Estimated by a model fitted to DFT

wurtzite GaN, oxygen hopping between interstitial positions, +2 charge state by surrogate r2SCAN => migration barrier 1.93 eV
h-BN, substitutional carbon on the nitrogen site next to substitutional indium on the boron site by estimated HSE06 => binding energy (positive if they attract) (Fermi level at mid-gap) 0.41 eV
baddeleyite-type HfO$_2$, substitutional aluminum on the hafnium site next to a nitrogen interstitial by ML-HSE06 => binding energy (positive if they attract) (Al_Hf(+1) + N_i(+3) → Al_Hf–N_i(+4)) 2.31 eV
3C-GaP, substitutional carbon on the gallium site next to substitutional tin on the gallium site by ML-HSE06 => binding energy (positive if they attract) (C_Ga(+1) + Sn_Ga(+1) → C_Ga–Sn_Ga(+2)) -0.23 eV
cubic diamond (C), copper interstitial next to a fluorine interstitial by estimated HSE06 => binding energy (positive if they attract) (Cu_i(+1) + F_i(-1) → Cu_i–F_i(0)) 1.68 eV
beta-Ga2O3 (C2/m), K on Ga's site next to Mo on Ga's site by estimated HSE06 => binding energy (positive if they attract) (between neutral defects) 3.93 eV
alpha-quartz SiO$_2$, substitutional boron on the silicon site next to substitutional zinc on the silicon site by ML-estimated HSE06 => binding energy (positive if they attract) (Fermi level at the valence band's top) 0.96 eV
anatase (TiO$_2$), carbon interstitial next to a potassium interstitial by ML-estimated HSE06 => binding energy (positive if they attract) (C_i(0) + K_i(+1) → C_i–K_i(+1)) 0.27 eV
wurtzite ZnO, substitutional nitrogen on the oxygen site next to a beryllium interstitial by surrogate HSE06 => binding energy (positive if they attract) (Fermi level at mid-gap) 1.67 eV
zincblende Si$_{0.5}$Ge$_{0.5}$, substitutional gallium on the silicon site next to a beryllium interstitial, ordered arrangement of the alloy atoms by ML-HSE06 (remark: shallow levels aren't counted) => transition level above valence band (+1/-1) 0.77 eV
3C-SiC, arsenic hopping between interstitial positions, -1 charge state by surrogate r2SCAN => migration barrier 1.81 eV
sapphire (Al$_2$O$_3$), substitutional yttrium on the aluminum site next to a nitrogen interstitial by ML-estimated HSE06 => binding energy (positive if they attract) (Y_Al(0) + N_i(-1) → Y_Al–N_i(-1)) 0.35 eV
ordered ferroelectric Hf$_{0.5}$Zr$_{0.5}$O$_2$, chromium hopping between interstitial positions, +2 charge state by ML-predicted r2SCAN => migration barrier 2.53 eV
w-AlN, substitutional sulfur on the nitrogen site next to substitutional tungsten on the aluminum site by ML-HSE06 (remark: shallow levels aren't counted) => transition level above valence band (-1/-2) 5.41 eV
monoclinic ZrO$_2$, substitutional indium on the zirconium site next to substitutional tungsten on the zirconium site by ML-HSE06 => binding energy (positive if they attract) (In_Zr(-1) + W_Zr(0) → In_Zr–W_Zr(-1)) 0.11 eV
bixbyite Y$_2$O$_3$, diffusion of the P$_{O}$-V$_{O}$ complex, +1 charge state by ML-HSE06 => migration barrier 1.99 eV
diamond-cubic Ge, substitutional nitrogen atom next to a lithium interstitial by estimated HSE06 => binding energy (positive if they attract) (between neutral defects) 1.35 eV
wurtzite BeO, phosphorus hopping between interstitial positions, -1 charge state by surrogate r2SCAN => migration barrier 1.53 eV
rocksalt MgO, helium hopping between interstitial positions, +2 charge state by ML-predicted r2SCAN => migration barrier 1.17 eV
hexagonal La$_2$O$_3$, substitutional carbon on the oxygen site next to a vanadium interstitial by ML-estimated HSE06 (remark: shallow levels aren't counted) => transition level below conduction band (+3/+2) 2.54 eV
β-Si$_3$N$_4$, substitutional boron on the silicon site next to substitutional carbon on the silicon site by ML-HSE06 => binding energy (positive if they attract) (B_Si(0) + C_Si(0) → B_Si–C_Si(0)) 0.92 eV
diamond cubic Si, carbon interstitial next to a chlorine interstitial by surrogate HSE06 (remark: shallow levels aren't counted) => transition level above valence band (+1/0) 0.46 eV
cubic InP (F$\bar{4}$3m), substitutional fluorine on the phosphorus site next to the phosphorus vacancy by ML-estimated HSE06 (remark: shallow levels aren't counted) => transition level above valence band (+3/+2) 0.47 eV
CuAu-type In$_{0.5}$Ga$_{0.5}$As, substitutional sodium on the gallium site next to an oxygen interstitial, ordered arrangement of the alloy atoms by ML-predicted HSE06 (remark: shallow levels aren't counted) => transition level below conduction band (0/-1) 0.36 eV
rhombohedral LaAlO$_3$ (R$\bar{3}$c), substitutional phosphorus on the lanthanum site next to substitutional strontium on the lanthanum site by surrogate HSE06 => binding energy (positive if they attract) (P_La(+2) + Sr_La(-1) → P_La–Sr_La(+1)) 0.45 eV
ZnS (F-43m), Zr migration by the vacancy mechanism, zinc-blende, on Zn's site, paired with a vacancy of Zn, charge 0 by ML-estimated r2SCAN => migration barrier 1.65 eV